Surrogate-model predictions

We ran ML-HSE06 on a complex of substitutional chlorine on the carbon sublattice and sulfur at a carbon site in 4H-SiC (remark: shallow levels aren't counted) and found that its transition level above valence band (0/-1) is 3.02 eV.

We ran surrogate HSE06 on a complex of substitutional Se on the O site and Al on the Hf sublattice at nearest-neighbour separation in monoclinic HfO2 (P21/c) (remark: shallow levels aren't counted) and found that its position of the +7/+5 level above the VBM is 0.54 eV.

We ran ML-estimated HSE06 on a nearest-neighbor pair of substitutional Na on the Al sublattice and I replacing a N atom in wurtzite AlN (P63mc) (remark: shallow levels aren't counted) and found that its ε(+2/+1) referenced to the valence band edge is 0.7 eV.

When Cu on B's site next to Ga on N's site in cubic BN is calculated with ML-predicted HSE06 (remark: shallow levels aren't counted), the ε(-1/-2) referenced to the valence band edge is 4.43 eV.

We ran surrogate HSE06 on the Sn_Si-Sr_Si pair in α-quartz SiO2 (remark: shallow levels aren't counted) and found that its transition level above valence band (+1/0) is 1.1 eV.